Estimates for ideal, clean interfaces

TiO2(101) [P42/mnm] grown on BaNiO3(10-10) was studied in ML-predicted r²SCAN+rVV10, where its work of separation equals 0.76 J/m².
Within ML-predicted r²SCAN+rVV10, F-43m ZnSe(110) on I-43d Sc4C3(110) is found to have a work of separation of 1.84 J/m².
P4/mbm Hf3Si2(110) on Im-3m Fe(100) was studied in ML-predicted r²SCAN+rVV10, where its work of separation equals 4.73 J/m².
P63/mcm Ti5Si3(10-10) on Pm-3n Nb3Sn(100) was studied in ML-predicted r²SCAN+rVV10, where its work of separation equals 3.9 J/m².